Properties predicted by machine learning for real and hypothetical materials.

formula, symmetry, functional, ρλ along the worst axis [×10⁻¹⁶ Ω m²]
Ca4IrMn, P4/mmm, ML-DFT-r2SCAN, 67
TiMn2InC2, P63/mmc, ML-DFT-r2SCAN, 66
Lu2FeIn8, P4/mmm, ML-DFT-r2SCAN, 29
Hf2N, P-3m1, ML-DFT-r2SCAN, 12